MgFe(CO<sub>3</sub>)<sub>2</sub> (#2) was studied in ML-r2SCAN+U and HSE06, where its static dielectric constant equals 7.2.
Within ML-r2SCAN and r2SCAN+rVV10, AgHgInS<sub>3</sub> (#15) is found to have a static dielectric constant of 14.1.
K<sub>2</sub>BaTa<sub>2</sub>O<sub>7</sub> (#139) was studied in ML-r²SCAN, where its static dielectric constant equals 43.2.
Within ML-r²SCAN, potassium arsenide (K<sub>3</sub>As) (#194) is found to have a static dielectric constant of 12.3.
Within ML-r²SCAN, Cs2MgCdBi2Au (C2/m) is found to have a static dielectric constant of 14.1.
Mg<sub>5</sub>Si<sub>2</sub>Ge<sub>3</sub>As<sub>10</sub> (#40) was studied in ML-r2SCANh, where its static dielectric constant equals 10.9.
Within ML-HSE06, C<sub>6</sub>H<sub>2</sub>Ag<sub>2</sub>N<sub>2</sub>O<sub>4</sub> (#2) is found to have a static dielectric constant of 6.18.
LiTaSiO<sub>5</sub> (#14) was studied in ML-r²SCAN, where its static dielectric constant equals 14.4.
SrZrNSF (#9) was studied in ML-r2SCANh, where its static dielectric constant equals 20.4.
Within ML-HSEsol, Mg<sub>2</sub>PN<sub>3</sub> (#12) is found to have a static dielectric constant of 12.8.
Within ML-r2SCAN+U and HSE06, K<sub>4</sub>SnO (#216) is found to have a static dielectric constant of 10.7.
Within ML-r²SCAN, Zn<sub>2</sub>PbO<sub>4</sub> (#227) is found to have a static dielectric constant of 16.7.
Within ML-r2SCAN and r2SCAN+rVV10, strontium fluoroiodide (SrIF) (#129) is found to have a static dielectric constant of 7.9.
Within ML-HSE06, YBiO<sub>2</sub>Br<sub>2</sub> (#99) is found to have a static dielectric constant of 24.6.
CuBS2 (I-42d) was studied in ML-HSE06+D3, where its static dielectric constant equals 8.1.
Zn<sub>2</sub>CdAg<sub>3</sub>F<sub>12</sub> (#14) was studied in ML-r2SCAN and HSE06, where its static dielectric constant equals 7.3.
Within ML-PBE0, BaCaDy<sub>4</sub>O<sub>8</sub> (#26) is found to have a static dielectric constant of 20.7.
Within ML-r2SCAN and r2SCAN+rVV10, Al<sub>2</sub>Se<sub>2</sub>BrF<sub>3</sub> (#2) is found to have a static dielectric constant of 7.7.
Within ML-r2SCAN and r2SCAN+rVV10, ZnInGaTe<sub>3</sub>O (#1) is found to have a static dielectric constant of 12.4.
CuGaTeS (I212121) was studied in ML-HSEsol, where its static dielectric constant equals 10.7.
TiAg(SeO<sub>3</sub>)<sub>2</sub> (#15) was studied in ML-r2SCAN and HSE06, where its static dielectric constant equals 13.1.
rubidium hexafluorohafnate (Rb<sub>2</sub>HfF<sub>6</sub>) (#15) was studied in ML-r²SCAN, where its static dielectric constant equals 7.6.
Ca2InNbO6 (P21/c) was studied in ML-r2SCANh, where its static dielectric constant equals 26.5.
Within ML-r²SCAN, Sr<sub>4</sub>TiN<sub>4</sub> (#2) is found to have a static dielectric constant of 17.9.